ML-r²SCAN+rVV10 predicts that Fe (110) on a C (111) (diamond type) substrate (remark: this method failed a lab check) has an interfacial cleavage energy of 2.51 J m⁻².

ML-r²SCAN+rVV10 predicts that W(110) on SrMoO4(112) (scheelite structure) (remark: this method failed a lab check) has an interfacial cleavage energy of 1.35 J m⁻².